Surrogate-model predictions

Formula & Case & Functional & Result \\
\hline
4H-carborundum & Pt_{C}–Vac_{Si} pair & estimated HSE06 & binding energy ((Pt_{C}–Vac_{Si})× from Pt_{C}• + Vac_{Si}′, energy cost of separating the pair) 5.88 eV \\
monoclinic hafnium dioxide & W_{Hf}–Feᵢ pair & surrogate HSE06 & binding energy ((W_{Hf}–Feᵢ)••• from W_{Hf}•• + Feᵢ•, energy cost of separating the pair) -0.24 eV \\